# ML estimates for possibly hypothetical materials

ML-r²SCAN+U run on La6Y5Bi5O24 (P21) (remark: without LO-TO splitting) finished: top zone-centre optical mode = 652 cm⁻¹
ML-r²SCAN+rVV10 run on PNbS4 homobilayer (remark: this method failed a lab check) finished: reversible work of separation per unit interface area = 0.26 J/m2
ML-r2SCAN meta-GGA run on CdAg4ZnIn2 (R-3m) finished: B_0 = 83 GPa
ML-r²SCAN+rVV10 run on amorphous Ni83Na10P7 oxide (remark: a learned potential made the glass) finished: ΔE_form = -1.6 eV/atom